Estimates for ideal, clean interfaces

ML-predicted r2SCAN+rVV10 predicts that P63/mmc Nd(0001) on I41md NbP(101) has a work of separation of 3.42 J/m².

ML-predicted r2SCAN+rVV10 gives the Ag(001)–GeO2(101) (rutile type) interface (remark: this method failed a lab check: a work of adhesion's change between two substrates) a work of separation of 1.22 J/m².

ML-predicted r2SCAN+rVV10 predicts that Pm-3m VTc(110) on Fm-3m TaC(100) has a work of separation of 3.77 J/m².

ML-predicted r2SCAN+rVV10 predicts that Na(110) on TiO2(110) (rutile structure) (remark: this method failed a lab check: a work of adhesion's change between two substrates) has a work of separation of 1.61 J/m².